Estimates for ideal, clean interfaces

I-42m V3S(110) on P-3m1 CaMg2Bi2(0001) by surrogate r²SCAN+rVV10 (remark: this method failed a lab check: work of separation) → work of separation 1.22 J/m²
K(110) in contact with rutile-structured GeO₂(100) by surrogate r²SCAN+rVV10 (remark: this method failed a lab check: a work of adhesion's change between two substrates) → work of separation 1.11 J/m²
LaBi(100) on YAg(100) by surrogate r²SCAN+rVV10 → work of separation 1.63 J/m²
HfSi(001) on LiGa(110) by surrogate r²SCAN+rVV10 → work of separation 1.93 J/m²